Learned estimates of DFT results for known or invented materials (not calculations)

crystal & functional & interfacial energy [J/m2] \\
\hline
3C-SiC(001) covered by Nb₃Ga & ML-r2SCAN & 1.70 \\
AlSb(110) covered by RhGa & ML-r2SCAN & 0.39 \\
La4Sb3 on Ge(001) & ML-r2SCAN & -0.13 \\
Mg3La on AlGaSb2(001) & ML-r2SCAN & -0.70 \\
GaN(0001) covered by YGe & ML-r2SCAN & 0.99 \\
SiGe(001) covered by ErAs & ML-r2SCAN & 1.08 \\
PtGe2 on InAlP2(110) & ML-r2SCAN & 0.66 \\
PdGe on GaN(10-10) & ML-r2SCAN & 1.62 \\
3C-SiC(001) covered by LaRu₂ & ML-r2SCAN & 0.91 \\
c-BN(001) covered by Au₃In & ML-r2SCAN & 4.81 \\
InAlAs₂(001) covered by MoN & ML-r2SCAN & -2.62 \\
ZnTe(001) covered by AuAl₂ & ML-r2SCAN & 0.86 \\
Ga₂AsSb(001) covered by ScNiGa₂ & ML-r2SCAN & 0.57 \\
6H-SiC(0001) covered by CoSi₂ & ML-r2SCAN & 1.74 \\
diamond(001) covered by TaSi₂ & ML-r2SCAN & 4.44 \\
Cu2Sb on Ga2AsP(001) & ML-r2SCAN & 0.70 \\